Task: estimate the ML-r2SCAN result for a film of crystalline W3Os on a-ZrO2 (remark: a learned potential made the glass; this method failed a lab check).
Answer: effective metal work function 4.17 eV

Q: What does ML-r2SCAN give for Ir at infinite dilution in molybdenum in Im-3m, no. 229?
A: The heat of solution with respect to the pure elemental solute is 0.34 eV.

Q: What does ML-r2SCAN give for amorphous Ga0.41In0.39Zn0.2O1.4 (remark: a learned potential made the glass)?
A: The static k value is 13.8.

Q: What does ML-r2SCAN give for InGaAs2(001) with a CoPt overlayer?
A: The interfacial energy is 0.76 J/m2.

Q: What does ML-PBEsol give for the (001) surface of YRuGaH in P4/nmm?
A: The vacuum work function is 3.43 eV.

Task: estimate the ML-r2SCAN result for Nd3Sr4Au4 in Immm.
Answer: plasma frequency ωp 2.39 eV

Q: What does ML-r2SCAN give for Fe2LaSn in Amm2, no. 38?
A: The formation energy per atom is -0.14 eV atom⁻¹.

Q: What does ML-r2SCAN+rVV10 give for the (111) face of CoAl2S4 in Fd-3m, no. 227?
A: The ionization potential is 5.81 eV.

Task: estimate the ML-r2SCAN result for MgHg2S3 in Imm2.
Answer: total (electronic + ionic) dielectric constant 14.5

Q: What does ML-r2SCAN give for Fe3Cu2ZnSn4 in Pmmm, no. 47?
A: The formation energy per atom is 0.10 eV atom⁻¹.

Q: What does ML-HSE06 give for amorphous Ge25S13Sb17Si5Te40 (remark: a learned potential made the glass)?
A: The predicted electronic band gap ignoring tail states is 1.46 eV.

Q: What does ML-r2SCAN give for TlBaHfTaO6 in F-43m, no. 216?
A: The high-frequency dielectric constant is 5.37.

Q: What does ML-r2SCAN give for Si(111) with a Cr2In3 overlayer, with interfacial Li?
A: The interfacial energy is 0.53 J/m2.

Q: What does ML-r2SCAN+rVV10 give for a Ru(0001) contact to 1L PtTe2?
A: The unrelaxed interfacial cleavage energy is 1.93 J/m2.

Task: estimate the ML-r2SCAN result for Sc2Rh in P4/nmm, no. 129.
Answer: shear modulus 42.8 GPa

Q: What does ML-r2SCAN+rVV10 give for LiCaAcSi3 in I212121, no. 24?
A: The shear modulus is 43.7 GPa.

Q: What does ML-r2SCAN give for a neutral Te vacancy in ZrTeO4 in C2/c (Te-rich)?
A: The formation enthalpy is 4.91 eV.

Task: estimate the ML-r2SCAN+U result for SrNa2O4 in Cmcm, no. 63.
Answer: shear modulus 32.8 GPa

Task: estimate the ML-r2SCAN result for NaGaS2 in P1, no. 1 (temperature: 300).
Answer: directionally averaged lattice thermal conductivity κl at 300 K for a monoisotopic composition (Peierls–Boltzmann equation, r2SCAN) 1.20 W m⁻¹ K⁻¹

Q: What does ML-HSE06 give for the (310) face of Ba2YAlO5 in Cmc21, no. 36 (from the bulk band edges)?
A: The ionization potential is 5.26 eV.

Task: estimate the ML-r2SCAN+rVV10 result for amorphous In80Mg11Si9 oxide (remark: a learned potential made the glass).
Answer: density (d) 6.20 g/cm³

Q: What does ML-r2SCAN give for a film of HfAu on a-Al2O3 (remark: a learned potential made the glass)?
A: The work of separation with slabs frozen at the interface geometry is 2.36 J/m2.

Q: What does ML-r2SCAN give for the (31-2) surface of La3Ni4Cu2 in C2/m?
A: The vacuum work function is 3.08 eV.

Q: What does ML-r2SCAN give for YAg2SnS4 in I-4m2?
A: The formation energy per atom is -0.90 eV atom⁻¹.

Q: What does ML-r2SCAN+rVV10 with HSE06 band edges give for Fm-3m Ar(100) on F-43m BN(110)?
A: The barrier height for holes going from Ar to BN is -3.25 eV.

Task: estimate the ML-HSE06 result for CaTiO2 in R-3m, no. 166.
Answer: high-frequency dielectric constant 6.11

Task: estimate the ML-r2SCAN result for the (001) face of CsTa4O6 in P4/mmm, no. 123.
Answer: vacuum work function 1.57 eV

Task: estimate the ML-r2SCAN result for a film of Ca3Au on a-HfSiO4 (remark: a learned potential made the glass; this method failed a lab check).
Answer: effective metal work function 3.69 eV

Task: estimate the ML-r2SCAN result for the (331) surface of ZrBe2 in Fd-3m.
Answer: vacuum work function 3.66 eV

Task: estimate the ML-HSE06 + spin-orbit coupling result for a GaAs0.5625P0.3125Sb0.125/AlxGa1−xAs (x = 0.9375) heterostructure, pseudomorphic on ZnS0.9375Te0.0625(110) (remark: this method failed a lab check).
Answer: barrier height for electrons going from GaAs0.5625P0.3125Sb0.125 to Al0.9375Ga0.0625As -0.34 eV

Q: What does ML-r2SCAN+U+rVV10 give for the (001) face of Ni3(PO4)2·8H2O in C2/m, no. 12?
A: The γ_surf is 0.50 J/m2.

Task: estimate the ML-r2SCAN result for Ba2(BO3)Cl in P-3m1.
Answer: total (electronic + ionic) dielectric constant 9.2